ML estimates (not simulated directly)

| formula | symmetry | method | E$_f$ [eV per atom] |
|---|---|---|---|
| Ca$_2$HgTe$_3$ | Cc, #9 | ML-HSE06+D3 | -1.10 |